Surrogate-model predictions

We ran ML-HSE on Sc on Hf's site next to interstitial Ni in monoclinic HfO2 (P21/c) and found that its binding energy (positive if they attract) (Sc_Hf(-1) + Ni_i(+3) → Sc_Hf–Ni_i(+2)) is 1.18 eV.

We ran ML-HSE on In on Mo's site next to a vacancy of Mo in 2H-MoS2 (P63/mmc) and found that its binding energy (positive if they attract) (In_Mo(-1) + v_Mo(-1) → In_Mo–v_Mo(-2)) is 0.71 eV.

When the cobalt–sodium complex (Co_i–Na_i) in Si is calculated with surrogate HSE, the binding energy (positive if they attract) (between neutral defects) is 0.23 eV.

When the silicon–tellurium complex (Si_Al–Te_O) in theta-Al2O3 is calculated with surrogate HSE, the binding energy (positive if they attract) (between neutral defects) is 0.68 eV.

When the sulfur–chlorine complex (S_O–Cl_i) in OZn is calculated with ML-HSE, the binding energy (positive if they attract) (S_O(0) + Cl_i(+1) → S_O–Cl_i(+1)) is 0.07 eV.

We ran surrogate HSE on the yttrium–copper complex (Y_Si–Cu_i) in zinc blende Si0.5Ge0.5 (ordered alloy structure) and found that its binding energy (positive if they attract) (Fermi level at mid-gap) is 0.68 eV.

When B on Zn's site next to interstitial Co in zinc-blende ZnSe (F-43m) is calculated with ML-predicted HSE, the binding energy (positive if they attract) (B_Zn(+1) + Co_i(+2) → B_Zn–Co_i(+3)) is -0.45 eV.

When the arsenic–beryllium complex (As_Si–Be_i) in 4H-CSi is calculated with ML-HSE, the binding energy (positive if they attract) (Fermi level at the valence band's top) is -1.09 eV.